ML-r²SCAN+U gives KNi2CoO6 (C2/m) (at 300 K) a percent of heat-carrying phonon scattering due to four-phonon processes of 7.5.